Machine-learning estimates (not first-principles results):

compound; space group; case; method; remark; result
Na5MgO2Cd; P4/mmm; -; ML-HSE; -; predicted band gap 0.0 eV
amorphous Co41Fe38Ba21; -; -; ML-r²SCAN; a learned potential made the glass; formation energy 0.1 eV/atom
La6Ga2O; No. 225; -; ML-r²SCAN; -; predicted band gap 0.0 eV
YFe2Al2; No. 139; Fe–Al exchange defect, charge: 0; ML-r²SCAN; -; energy to exchange two nearby atoms 0.8 eV
amorphous Sn45Bi12Se43; -; -; ML-r2SCAN+rVV10; a learned potential made the glass; Young's modulus 29 GPa
Fm-3m Rh(111) on Pm-3m NiAl(110); -; -; ML-r2SCAN+rVV10; this method failed a lab check; work of separation 4.5 J/m²
amorphous Si0.4B0.34Ti0.26O1.242N0.392; -; -; ML-r2SCAN with HSE06's shift; "a learned potential made the glass; this method failed a lab check"; predicted Tauc gap 3.8 eV
CaSnS2; No. 14; -; ML-r2SCANh; -; predicted band gap 1.7 eV
amorphous Al80Si14Ti6 oxide; -; -; ML-r2SCAN with HSE06's shift; "a learned potential made the glass; this method failed a lab check"; predicted Tauc gap 4.4 eV
LaRhH6; No. 166; -; ML-HSE; -; predicted band gap 2.6 eV
monoclinic TaON(100) with a rhombohedral RbDyS2(10-14) overlayer; -; -; ML-r2SCAN+rVV10 with HSE06 band edges; 4f levels left out; valence offset (film less substrate) 1.4 eV
C20H20N6O8Zn; No. 2; -; ML-r2SCAN+D4; without LO-TO splitting; highest zone-center phonon frequency 3523 cm-1
GaFe2SbRu3Au3; P4/mmm; -; ML-r²SCAN; -; shear modulus 45 GPa
Co7Rh3; No. 12; -; ML-r²SCAN; -; plasma frequency 5.9 eV
Tb2Rh9Ge3; No. 15; (100) slab; ML-r²SCAN; -; work function 4.1 eV
amorphous (SiO2)0.624(Na2O)0.176(GeO2)0.176(ZrO2)0.024; -; -; ML-r2SCAN+rVV10; a learned potential made the glass; Young's modulus 54 GPa
Hg2PtO4; No. 139; neutral O vacancy (VO), O-rich; ML-r²SCAN; -; formation energy 1.3 eV
Ir(001) bonded to BaF2(111); -; -; ML-r2SCAN+rVV10; this method failed a lab check; work of separation 0.7 J/m²
M-LiTa3O8(010)/bcc W(100) interface, lattice match 3; -; -; ML-r2SCAN+rVV10; this method failed a lab check; work of separation 2.6 J/m²
ordered PtGe0.5Si0.5; No. 26; -; ML-r²SCAN; -; bulk modulus 174 GPa
cubic GeTe(100) with a monoclinic HfSe3(001) overlayer; -; -; ML-r2SCAN+rVV10 with HSE06 band edges; -; valence offset (film less substrate) -0.9 eV
ordered AgSn0.25Ge0.75NH3I3; No. 1; carriers: holes; ML-HSE06 with spin-orbit coupling where it matters, averaged at 300 K, over all directions; -; mean hole mass in HSE06 0.7 mₑ
amorphous Pt65Y24Ca11 oxide; -; -; ML-r2SCAN with HSE06's shift; "a learned potential made the glass; this method failed a lab check"; predicted Tauc gap 3.8 eV
LiBeAlAs2; No. 119; (100) slab; ML-r2SCAN+rVV10; -; ionization energy 4.8 eV
In0.1875Al0.6875Ga0.125N/Ga0.625In0.375N heterostructure on GaN(0001); -; -; ML-HSE06+SOC; this method failed a lab check; electron barrier from the first layer into the second -1.2 eV
CsHgSnS3; C2/m; (001) surface; ML-r2SCAN+rVV10; -; ionization energy 4.4 eV
AlSb0.375As0.625/AlSb0.25As0.75 heterostructure on InAs(001); -; -; ML-HSE06+SOC; this method failed a lab check; electron barrier from the first layer into the second -0.1 eV
K4(SeS)(CO3); No. 156; -; ML-r²SCAN; -; shear modulus 9 GPa
P-3m1 Sb2Te(0001) on I41/a BaMoO4(001); -; -; ML-r2SCAN+rVV10 with HSE06 band edges; this method failed a lab check; electron barrier 1.8 eV
Mg7Mo8O30(O2); C2; -; ML-r2SCAN+U and HSE06; -; static dielectric constant 8
CoCu3I4; No. 121; (102) slab; ML-r²SCAN; -; ionization energy 5.2 eV
KS2O3; No. 9; F-on-O substitution (FO), at the defect's most favorable μ limit; ML-r2SCAN with HSE06 band edges; further charges may be stable; formation energy with Fermi level in mid gap 1.3 eV